formula & space group & system & method & remark & result \\
\hline
1L PtSe2 contacted by 1T-TaSe2 & - & - & ML-r2SCAN+rVV10 & - & unrelaxed work of separation 0.29 J/m² \\
rhombohedral CrCl3 (0001)/tetragonal Ba2CaWO6 (112) heterojunction & - & - & ML-r2SCAN+rVV10 with HSE06 band edges & - & valence offset (film less substrate) -1.25 eV \\
amorphous C29N46Si16B9 at 2.898 g/cm³ & - & - & ML-r2SCAN+rVV10 & a learned potential made the glass & formation energy -0.55 eV/atom \\
non-crystalline nickel-titanium-cobalt-zirconium (58 at.% Ni, 23 at.% Ti, 11 at.% Co and 8 at.% Zr) & - & - & ML-DFT-r2SCAN & a learned potential made the glass & density 7.73 g/cm³ \\
LaIn4Si2 & Cmmm & (061) surface & ML-DFT-r2SCAN & - & work function 3.90 eV \\
La16Bi15ScO48 & R3, #146 & - & ML-DFT-HSE06 & - & predicted band gap 3.89 eV \\
Ir3ZnB(01-18) & R-3m, #166 & - & ML-DFT-r2SCAN & - & work function 5.07 eV \\
LiGaTeS & C2, #5 & - & ML-DFT-HSE06 & - & shear modulus 18.1 GPa \\